Surrogate-model predictions

## Pnma NiSi(111) on Cmcm BaZnOS(001)
estimated r2SCAN+rVV10 results
remark: this method failed a lab check: work of separation
work of separation: 0.9 J/m²

## MoO3(100)/rhombohedral LaAlO3(01-12)
estimated r2SCAN+rVV10 results
work of separation: 0.6 J/m²

## YGe(111)/DyCl3(010)
estimated r2SCAN+rVV10 results
remark: this method failed a lab check: work of separation
work of separation: 0.8 J/m²

## TaP(101)/Ni3Si(110)
estimated r2SCAN+rVV10 results
work of separation: 4.3 J/m²

## Sb(0001) on molybdenum disilicide-structured WSi2(110)
estimated r2SCAN+rVV10 results
remark: this method has passed no lab check, and failed one on pairs that react
work of separation: 1.5 J/m²

## Cu2SnTe3(121)/RbCaF3(110)
estimated r2SCAN+rVV10 results
remark: this method failed a lab check: work of separation
work of separation: 0.4 J/m²

## Ag2F(10-10)/ThRh3(100)
estimated r2SCAN+rVV10 results
work of separation: 2.5 J/m²

## LuPd(100)/BaS3(001)
estimated r2SCAN+rVV10 results
remark: this method failed a lab check: work of separation
work of separation: 3.8 J/m²